Q: What does ML-GGA-PBEsol give for LiRhS$_{4}$ in P2$_{1}$/c?
A: The shear elastic modulus is 51 GPa.

Q: What does ML-r²SCAN+U give for LiYCu2Ge2 in P-3m1?
A: The shear elastic modulus is 53 GPa.